Surrogate-model predictions

Calculations on a film of hexagonal Be(10-11) on tetragonal Cu2ZnSiTe4(110) with estimated r²SCAN+rVV10 (remark: this method failed a lab check: work of separation) yield a work of separation W_sep of 1.06 J m-2.